Estimated by a model fitted to DFT

Formula & Space group & Case & Method & Result \\
\hline
InGaZnO4 & P2/m & Al substituting for In and the Si-on-Ga substitution side by side, an ordered alloy & estimated HSE06 & binding energy (attraction positive) for Al_In(0) + Si_Ga(+1) → Al_In–Si_Ga(+1) 0.02 eV \\
monoclinic HfO2 & - & nearest-neighbor pair of niobium substituting for hafnium and carbon on the hafnium site & surrogate HSE06 & binding energy with pair and constituents neutral 0.4 eV \\
β-Ga2O3 & - & As occupying one Ga site and one Zr atom in place of a host Ga atom side by side & ML-predicted HSE06 & neutral complex dissociation energy 0.21 eV \\
2H-WSe2 & P63/mmc & molybdenum in place of one tungsten atom paired with a lithium atom at an interstitial site & estimated HSE06 & binding energy at E_F = the conduction band's bottom -0.12 eV \\
tetragonal SrTiO3 & I4/mcm & single Ag atom replacing Sr next to the Hf_Ti substitutional defect & ML-HSE06 & binding energy (positive if they attract) (Ag_Sr(-1) + Hf_Ti(0) → Ag_Sr–Hf_Ti(-1)) -0.03 eV \\
silicon & - & Pd_Si-Mn_i complex & surrogate HSE06 & defect-pair binding energy for Pd_Si(-1) + Mn_i(+1) → Pd_Si–Mn_i(0) 1.46 eV \\
HfZrO4 & Pc & first-neighbour pair formed by N on the O sublattice and substitutional Te on the O site, an ordered alloy & estimated HSE06 & binding energy (positive if they attract) (N_O(+3) + Te_O(+4) → N_O–Te_O(+7)) 0.25 eV \\
zinc-blende ZnS & F-43m & complex of K substituting for Zn and the H interstitial at nearest-neighbour separation & surrogate HSE06 & binding energy (positive if they attract) (K_Zn(-1) + H_i(-1) → K_Zn–H_i(-2)) -0.25 eV \\
4H-carborundum & - & complex of Se on the C site and vanadium on the Si site & estimated DFT-HSE06 & binding energy (energy released on pairing) for neutral defects 2.26 eV \\
alpha-quartz SiO2 & P3221 & nearest-neighbor pair of a C_i interstitial and substitutional germanium on the silicon sublattice & surrogate HSE06 & binding energy (positive if they attract) (Ge_Si(0) + C_i(+2) → Ge_Si–C_i(+2)) 0.41 eV \\
bulk 2H-MoS2 & - & complex of the N-on-S substitution and one Mg atom in place of a host Mo atom at nearest-neighbour separation & surrogate HSE06 & binding energy for Mg_Mo(-1) + N_S(0) → Mg_Mo–N_S(-1) 0.78 eV \\
bixbyite In2O3 & Ia-3 & B on In's site next to Li on In's site & surrogate HSE06 & binding energy with the Fermi level at the conduction band's bottom 0.23 eV \\
diamond-cubic Ge & Fd-3m & nearest-neighbor pair of a Li interstitial and interstitial H & ML-estimated HSE06 & binding energy with the Fermi level at the conduction band's bottom 0.92 eV \\
ZrSiO4 & I41/amd & P at a site normally held by O immediately neighbouring one K atom in place of a host Zr atom & surrogate HSE06 & complex binding energy for total charge -2 1.79 eV \\
h-BN & P63/mmc & Ba_B-La_B pair & ML-HSE06 & binding energy (positive if they attract) (Fermi level at the conduction band's bottom) 0.53 eV \\
anatase TiO2 & - & Cu at an interstitial site and the Mg-on-Ti substitution on neighbouring sites & ML-HSE06 & binding energy when E_F lies at mid-gap 0.72 eV \\
monoclinic ZrO2 & - & Cl_O substitutional defect next to S on the O sublattice & ML-estimated HSE06 & reaction energy gain for Cl_O(+1) + S_O(+2) → Cl_O–S_O(+3) 0.27 eV \\
B3 AlAs & - & Br_As substitution next to a Ni_i interstitial & surrogate HSE06 & binding energy of the +2 complex 0.17 eV \\
rhombohedral LaAlO3 & R-3c & interstitial Cu adjacent to Ge occupying one La site & ML-estimated HSE06 & stabilization energy of the pair in Ge_La(-3) + Cu_i(+1) → Ge_La–Cu_i(-2) 1.98 eV \\
α-quartz GeO2 & P3121 & N_O substitutional defect directly beside the Mg_Ge substitutional defect & surrogate HSE06 & binding energy (positive if they attract) (Mg_Ge(0) + N_O(0) → Mg_Ge–N_O(0)) 2.01 eV \\
wurtzite GaN & P63mc & O on N's site next to interstitial O & estimated HSE06 & complex binding energy with E_F at mid-gap 0.4 eV \\
litharge-type SnO & - & N on the O site next to a H atom at an interstitial site & ML-HSE06 & energy released by the reaction N_O(-1) + H_i(+1) → N_O–H_i(0) 1 eV \\
w-AlN & - & La on the Al sublattice as a nearest neighbour of Se at a site normally held by N & surrogate HSE06 & binding energy (positive if they attract) (La_Al(0) + Se_N(+1) → La_Al–Se_N(+1)) 0.13 eV \\
zinc-blende CdTe & - & In on the Cd sublattice in the first coordination shell of the Be_Cd substitutional defect & ML-predicted HSE06 & binding energy when E_F lies at the conduction band's bottom 0.07 eV \\